Estimated by a model fitted to DFT

{"compound": "tetragonal RbAgO (110) on trigonal CaMg2Sb2 (10-11)", "method": "surrogate r2SCAN+rVV10", "work of separation W_sep [J/m²]": 0.59}
{"compound": "hexagonal MoTe2 (0001) on zircon-type TbVO4 (100)", "method": "surrogate r2SCAN+rVV10", "work of separation W_sep [J/m²]": 0.35}
{"compound": "bcc Cs (100) on orthorhombic V3B4 (001)", "method": "surrogate r2SCAN+rVV10", "work of separation W_sep [J/m²]": 0.48}
{"compound": "fcc Co (100) on PbFCl-type BaHBr (001)", "method": "surrogate r2SCAN+rVV10", "remark": "this method failed a lab check: work of separation", "work of separation W_sep [J/m²]": 0.46}